A fitted model's guesses:

ML-r2SCAN+rVV10 gives Al3Sc(111) on Ta2O5(111) (B-type pentoxide structure) (remark: this method failed a lab check) an angle of contact of 102 deg.